According to ML-DFT-r2SCAN, Ba2Mg14Sc4Pt3 (space group R3m) has an elastic constant C11 of 80 GPa. At the ML-DFT-r2SCAN level, Co2 Pd8 Pt1 (space group C2/m) shows an elastic constant C11 of 274 GPa. At the ML-DFT-r2SCAN level, Cu1 Ge2 Zr6 (space group P-62m) shows an elastic constant C11 of 205 GPa. At the ML-DFT-r2SCAN level, La2V2In5Hg5 (space group P4/mmm) shows an elastic constant C11 of 99 GPa.